Surrogate-model predictions for possibly hypothetical materials

According to ML-r2SCANh, SrVNbO6 (R3) (remark: without LO-TO splitting) has a maximum zone-center phonon frequency (no LO-TO splitting) of 862 cm^-1.

At the ML-r2SCAN level, Zr$_4$GaO$_3$ (P6$_3$/mmc) (remark: without LO-TO splitting) shows a maximum zone-center phonon frequency (no LO-TO splitting) of 497 cm^-1.

According to ML-r2SCAN+rVV10, BiAgScNaSe$_4$ (P$\bar{1}$) (remark: without LO-TO splitting) has a maximum zone-center phonon frequency (no LO-TO splitting) of 227 cm^-1.

At the ML-r2SCAN+U level, KVS$_2$O$_8$ (C2/m) (remark: without LO-TO splitting) shows a maximum zone-center phonon frequency (no LO-TO splitting) of 1295 cm^-1.

According to ML-r2SCAN+rVV10, RbYSO$_3$Cl$_2$ (Cm) (remark: without LO-TO splitting) has a maximum zone-center phonon frequency (no LO-TO splitting) of 1085 cm^-1.

According to ML-r2SCAN, BiNa$_3$O$_3$ (I$\bar{4}$3m) (remark: without LO-TO splitting) has a maximum zone-center phonon frequency (no LO-TO splitting) of 613 cm^-1.

According to ML-r2SCAN, Cr$_2$PdAg$_2$O$_6$ (C2/m) (remark: without LO-TO splitting) has a maximum zone-center phonon frequency (no LO-TO splitting) of 642 cm^-1.

According to ML-r2SCAN, Mg$_6$B$_4$Mo$_3$O$_{21}$ (C2/m) (remark: without LO-TO splitting) has a maximum zone-center phonon frequency (no LO-TO splitting) of 1281 cm^-1.

According to ML-r2SCAN, ZnHPO$_4$·H$_2$O (P$\bar{1}$) (remark: without LO-TO splitting) has a maximum zone-center phonon frequency (no LO-TO splitting) of 3479 cm^-1.

At the ML-r2SCAN level, Fe$_2$Na$_3$Se$_4$ (Pnma) (remark: without LO-TO splitting) shows a maximum zone-center phonon frequency (no LO-TO splitting) of 289 cm^-1.

According to ML-r2SCAN, Ti$_9$Zr$_3$Sb$_4$As$_2$ (P3m1) (remark: without LO-TO splitting) has a maximum zone-center phonon frequency (no LO-TO splitting) of 314 cm^-1.

According to ML-r2SCAN, Y$_3$TlK$_4$O$_8$ (P$\bar{4}$m2) (remark: without LO-TO splitting) has a maximum zone-center phonon frequency (no LO-TO splitting) of 519 cm^-1.

At the ML-r2SCAN level, Cs2KYbF6 (Fm-3m) (remark: without LO-TO splitting) shows a maximum zone-center phonon frequency (no LO-TO splitting) of 460 cm^-1.

At the ML-r2SCAN level, Pd$_3$NiO$_8$ (P4$_3$32) (remark: without LO-TO splitting) shows a maximum zone-center phonon frequency (no LO-TO splitting) of 631 cm^-1.

At the ML-r2SCAN level, PtAg$_2$F$_6$ (P321) (remark: without LO-TO splitting) shows a maximum zone-center phonon frequency (no LO-TO splitting) of 577 cm^-1.

At the ML-r2SCAN+rVV10 level, YKGeCl$_6$ (P$\bar{3}$1c) (remark: without LO-TO splitting) shows a maximum zone-center phonon frequency (no LO-TO splitting) of 277 cm^-1.